Surrogate-model predictions

| formula | method | remark | separation work [J/m2] |
|---|---|---|---|
| BaZrO3 (100) on HgCdO2 (100) | surrogate r²SCAN+rVV10 | - | 0.93 |
| bcc W (110) on K2SiF6 (110) | surrogate r²SCAN+rVV10 | this method failed a lab check: work of separation | 0.45 |